Estimates, from a fitted model

Columns: ML-estimated thermal conductivity [W m⁻¹ K⁻¹]; ML-estimated volume per atom [Å³/atom]
Ge1 Te4 V4 | 1.9 21.8
Bi3 K1 Mo2 S2 Se7 | 0.8 25.6
Pd1 Pr1 Sb1 (F-43m) | 1.7 24.3
Ag1 Ga5 S8 | 1.9 21.5
Ag5 O3 Rb1 | 0.9 18.82
RbHo(CrO4)2 | 2.7 16.03
ZrZnH | 18 13.12
S8 Sn1 V4 | 2.0 18.09